Predictions of a model fitted to DFT for known or invented materials.

Sr3CeCo4O12 in Pm was studied in ML-r²SCAN+U, where its effective mass of holes equals 4.6 m_0.
the δ-NbN(100)/tetragonal ZnGa2Te4(100) interface was studied in ML-r²SCAN+rVV10 with HSE06 band edges (remark: this method failed a lab check), where its n-type Schottky barrier equals 1.01 eV.
Within ML-r²SCAN+rVV10 with HSE06 band edges, In(101) on BAs(110) (zinc blende structure) is found to have an n-type Schottky barrier of 1.55 eV.
amorphous Ga–In–O (32.8 at.% Ga, 7.2 at.% In and 60 at.% O) was studied in ML-r²SCAN+rVV10 (remark: a learned potential made the glass), where its formation energy per atom equals -1.96 eV per atom.